Machine-learning estimates for materials that may not exist (not first-principles results).

Calculations on Sr2IrP (P1) with ML-r²SCAN+rVV10 yield an estimated bandgap energy of 0.00 eV.
Calculations on VNiRhPd (I-4m2) with ML-r²SCAN+rVV10 yield an estimated bandgap energy of 0.00 eV.
Calculations on Zr4Ti6Mo3Pt3 (Immm) with ML-r2SCAN yield an estimated bandgap energy of 0.00 eV.
Calculations on La<sub>8</sub>Sb<sub>3</sub>Te<sub>4</sub>S (R-3m) with ML-r²SCAN+rVV10 yield an estimated bandgap energy of 0.00 eV.